Estimates, from a fitted model

# ML-estimated band gap E_g [eV]; ML-estimated heat conductivity [W/(cm K)]; ML-estimated melting point [K]
Lu0.07Bi0.93VO4 2.60 0.0182 1247
Ca2YInSe5 2.35 0.0105 1471
Ba1.8Cd1.2GdInS6 2.86 0.0085 1494
ScSb(PbO3)2 2.80 0.0229 1723
Sc2SnSe4 1.04 0.0132 1475
K4Zn(NH2)6 3.37 0.0201 570
CeTl2As2S7 1.85 0.0065 866
Dy2Mo3O12 3.49 0.0258 1452